Estimates for ideal, clean interfaces

* C2/m NbTe2 (10-1) on top of P63/mmc Hf (10-10): estimated r2SCAN+rVV10 work of separation W_sep 1.84 J/m²
* P4/mbm Hf3Si2 (110) on top of Fddd RuGa2 (111): estimated r2SCAN+rVV10 (remark: this method failed a lab check: work of separation) work of separation W_sep 3.57 J/m²
* F-43m AlAs (100) on top of Pm-3m ScF3 (100): estimated r2SCAN+rVV10 work of separation W_sep 1.32 J/m²
* I41/amd Mo2N (101) on top of I41md NbP (103): estimated r2SCAN+rVV10 work of separation W_sep 4.05 J/m²
* P63/mmc Re (0001) on top of I4/mmm Ca4Bi2O (001): estimated r2SCAN+rVV10 (remark: this method failed a lab check: work of separation) work of separation W_sep 1.63 J/m²
* Fm-3m ErAs (100) on top of Fm-3m ThO2 (110): estimated r2SCAN+rVV10 (remark: this method failed a lab check: work of separation) work of separation W_sep 0.97 J/m²
* AgMg (110) on ZrO2-terminated cubic perovskite-structured BaZrO3 (001): estimated r2SCAN+rVV10 (remark: this method failed a lab check: a work of adhesion's change between two substrates) work of separation W_sep 0.93 J/m²
* Pm-3m HoHg(111) on Pnnm In4Te3(010): estimated r2SCAN+rVV10 (remark: this method failed a lab check: work of separation) work of separation W_sep 1.74 J/m²
* Pmmn RuB2 (001) on top of Fm-3m Pd (111): estimated r2SCAN+rVV10 work of separation W_sep 4.36 J/m²
* P-3m1 BaMg2P2 (0001) on top of Pca21 ZrO2 (100): estimated r2SCAN+rVV10 work of separation W_sep 1.34 J/m²
* Pm-3m NdCd(100) on I41/amd YSi2(001): estimated r2SCAN+rVV10 work of separation W_sep 2.77 J/m²
* Fm-3m LaS(100) on Fm-3m Rb2Se(111): estimated r2SCAN+rVV10 (remark: this method failed a lab check: work of separation) work of separation W_sep 0.26 J/m²
* Pm-3n Mo3Ge (100) on top of P21/m TiS3 (001): estimated r2SCAN+rVV10 (remark: this method failed a lab check: work of separation) work of separation W_sep 2.43 J/m²
* Fd-3m LaMg2(111) on I4/mmm TiAl3(112): estimated r2SCAN+rVV10 work of separation W_sep 2.08 J/m²
* P63/m Nb3S4 (11-20) on top of P6/mmm YB2 (11-20): estimated r2SCAN+rVV10 work of separation W_sep 1.47 J/m²
* P63/mmc V2AlC (0001) on top of Im-3m Li (100): estimated r2SCAN+rVV10 work of separation W_sep 2.13 J/m²
* Pm-3m Pd3Sn(110) on Fm-3m CeO2(110): estimated r2SCAN+rVV10 (remark: this method failed a lab check: work of separation) work of separation W_sep 1.78 J/m²
* P4/mbm Hf3Si2(110) on Fd-3m NdPt2(111): estimated r2SCAN+rVV10 work of separation W_sep 4.08 J/m²
* Fd-3m ZrMo2 (111) on top of P63/mmc ZrNi3 (0001): estimated r2SCAN+rVV10 work of separation W_sep 4.81 J/m²
* Pnma NiSi(111) on Pnnm CaCl2(100): estimated r2SCAN+rVV10 (remark: this method failed a lab check: work of separation) work of separation W_sep 0.51 J/m²
* Hf (0001) on Ti-terminated tetragonal perovskite-structured PbTiO3 (100): estimated r2SCAN+rVV10 (remark: this method failed a lab check: a work of adhesion's change between two substrates) work of separation W_sep 3.11 J/m²
* I4/mmm Y2BiO2(001) on Pm-3m KTaO3(100): estimated r2SCAN+rVV10 (remark: this method failed a lab check: work of separation) work of separation W_sep 1.13 J/m²
* Pm-3m TaIr3(100) on I-4 ZnGa2Te4(100): estimated r2SCAN+rVV10 (remark: this method failed a lab check: work of separation) work of separation W_sep 2.36 J/m²
* P63/mmc Ta2AlC (0001) on top of C2/c SrAl4O7 (100): estimated r2SCAN+rVV10 (remark: this method failed a lab check: work of separation) work of separation W_sep 1.86 J/m²